Estimates only: a machine-learned model predicted what each named method would give, and no value below is a calculation or measurement. Some random noise has been added.

Q: What is the ML-estimated hybrid DFT (HSE06) interstitial binding energy (relative to the existing neutral cluster and a distant neutral interstitial, positive if bound) for a single Al interstitial attached to a dopant-vacancy complex of composition Ga4V in diamond-cubic Ge (Fd-3m)? A: 3.86 eV.
Density functional theory with ML-estimated hybrid DFT (HSE06) puts the binding energy (positive if they attract) (between neutral defects) for Na_Si-H_i in Si at about 2.4 eV.
Applied to the vacancy-dopant cluster N3V in diamond-cubic Ge (Fd-3m) with a single N interstitial attached, ML-estimated hybrid DFT (HSE06) gives the interstitial detachment energy (cost of moving the added interstitial far from the cluster, all species neutral) as 2.0 eV.
In ML-estimated hybrid DFT (HSE06), the overall binding energy associated with a vacancy decorated with two Be and one Si on adjacent substitutional sites in diamond-cubic Ge (Fd-3m) (remark: all defects neutral) is about 1.1 eV.
In ML-estimated hybrid DFT (HSE06), the pairing energy (neutral pair from neutral constituents, positive = bound) associated with Mn_{Ge}-Tiᵢ in diamond-cubic germanium is about 2.8 eV.
As for the complex formed when an interstitial Na atom joins the vacancy-dopant cluster Bi4V in Si, the interstitial detachment energy (cost of moving the added interstitial far from the cluster, all species neutral) with ML-estimated hybrid DFT (HSE06) comes out at 0.8 eV.
Using ML-estimated hybrid DFT (HSE06), we find that the neutral-interstitial binding energy for diamond cubic Si (Fd-3m) containing W at an interstitial site attached to a vacancy decorated with four Sb on adjacent substitutional sites is 1.29 eV.
For a system consisting of Au on Ge's site next to Nb on Si's site in zinc-blende SiGe (F-43m, an ordered alloy), the ML-estimated hybrid DFT (HSE06) binding energy (positive if they attract) (between neutral defects) is 1.2 eV.
Going by ML-estimated hybrid DFT (HSE06), the binding energy for neutral pair from neutral constituents (energy released on pairing) for the complex formed by the zinc interstitial and a scandium substitutional on silicon (Znᵢ–Sc(Si)) in zinc-blende Si₀.₅Ge₀.₅ (an ordered alloy) should be 3.4 eV.
According to ML-estimated hybrid DFT (HSE06), the Eb for neutral pair from neutral constituents (energy released on pairing) for Ta on Ge's site next to Ta on Si's site in zinc-blende SiGe (F-43m, an ordered alloy) equals 2.4 eV.
